{"formula": "V3Os gate on SiO2", "xc": "ML-DFT-r2SCAN", "remark": "a learned potential made the glass", "rigid work of separation [J m-2]": 2.2}
{"formula": "Li2SrBe4O6", "sg": "P4/ncc, No. 130", "xc": "ML-DFT-r2SCAN", "CBM effective mass [m₀]": 0.7}
{"formula": "Sr5Cu2", "sg": "C2/c, No. 15", "xc": "ML-DFT-r2SCAN", "shear modulus μ [GPa]": 9}
{"formula": "Be2TeS", "sg": "I-42d, No. 122", "case": "Nd substitutional on Te", "xc": "ML-DFT-HSE06", "remark": "further charges may be stable; 4f levels left out", "charge-state transition level (0/1-) referenced to the VBM [eV]": 2.1}
{"formula": "NaAlGe(111)", "sg": "P4/nmm, No. 129", "xc": "ML-RPBE", "DFT (RPBE) adsorption energy for O* [eV]": -0.7}
{"formula": "CaPd12Bi3(110)", "sg": "P4/mmm, No. 123", "xc": "ML-DFT-r2SCAN", "surface energy per unit area [J m-2]": 1.2}
{"formula": "amorphous Ge50Ga11Sb12S27", "xc": "an ML model of a learned potential", "ρ [g/cm^3]": 4.5}
{"formula": "amorphous Hf0.8Nb0.2O1.8N0.2 on GaN", "xc": "ML-r2SCAN with hybrid band edges", "remark": "a learned potential made the glass; this method failed a lab check", "conduction-band offset (insulator minus the semiconductor) [eV]": 1.1}
{"formula": "Ga2TeS2", "sg": "Cc, No. 9", "case": "Sn substitutional on Ga, under the most favorable growth conditions for the defect", "xc": "ML-r2SCAN+rVV10 with HSE06 band edges", "remark": "further charges may be stable", "midgap formation energy [eV]": 1.0}
{"formula": "monolayer α-In2Se3 (octahedral In down)/Ga(010) interface", "xc": "ML-r2SCAN+rVV10 with HSE06 band edges", "remark": "this method failed a lab check", "barrier height Φ_Bn [eV]": -0.3}
{"formula": "Sr2Rh2CuGe3", "sg": "Amm2, No. 38", "xc": "ML-DFT-r2SCAN", "plasma frequency [eV]": 3.5}
{"formula": "ScO2", "sg": "P-1, No. 2", "xc": "ML-r2SCAN+U", "remark": "without LO-TO splitting", "ω_max(Γ) [1/cm]": 966}
{"formula": "Cu2MnGa2", "sg": "P4/mbm, No. 127", "xc": "ML-DFT-r2SCAN", "plasma frequency [eV]": 4.4}
{"formula": "In4Ga6Sn2Ge3Te5", "sg": "P21/m", "xc": "ML-HSEsol", "static dielectric constant ε_0": 19}
{"formula": "NH4Gd(Mo2O4)2·H2O", "sg": "P2/c", "xc": "ML-r2SCAN+rVV10", "valence-band hole effective mass [m₀]": 4}
{"formula": "amorphous Si38Sn30In25Fe7 oxide", "xc": "ML-DFT-r2SCAN", "remark": "a learned potential made the glass", "dielectric constant κ (static)": 10}
{"formula": "Sc2GaTe", "sg": "P63/mmc", "case": "(0001) surface", "xc": "ML-r2SCAN+rVV10", "WF [eV]": 4.7}
{"formula": "Ti4CrCo3(102)", "sg": "P4/mmm, No. 123", "xc": "ML-DFT-r2SCAN", "WF [eV]": 3.9}
{"formula": "glassy Se0.51As0.29Si0.13Ge0.07", "xc": "ML-r2SCAN+D3", "remark": "a learned potential made the glass", "ΔE_form [eV per atom]": -0.2}
{"formula": "BaSn2As2", "sg": "P42mc", "case": "Tb on Ba's site, in the growth that favours it most", "xc": "ML-r2SCAN+rVV10 with HSE06 band edges", "remark": "further charges may be stable", "midgap formation energy [eV]": 1.4}
{"formula": "Na5Ni9O16", "sg": "P2/m, No. 10", "case": "neutral O monovacancy, at the O-rich extreme", "xc": "ML-DFT-r2SCAN", "E_form [eV]": 1.7}
{"formula": "monolayer PdSe2/Ir(110) interface", "xc": "ML-r2SCAN+rVV10 with HSE06 band edges", "remark": "this method failed a lab check", "barrier height Φ_Bn [eV]": 1.0}
{"formula": "Ti2Zn2Al", "sg": "Cmmm, No. 65", "xc": "ML-DFT-r2SCAN", "heat of formation [eV per atom]": -0.3}
{"formula": "LiAl3OF10(101)", "sg": "Pc, No. 7", "case": "from the bulk band edges", "xc": "ML-DFT-HSE06", "ionization energy [eV]": 11.2}